| Crystal | Functional | Valence band step from the substrate to the film [eV] |
|---|---|---|
| Fm-3m KCl(110) on P212121 BaSiO3(001) | ML-r²SCAN+rVV10 with HSE06 band edges | -0.57 |
| K3Sb(0001) grown on K3P(0001) | ML-r²SCAN+rVV10 with HSE06 band edges | 0.00 |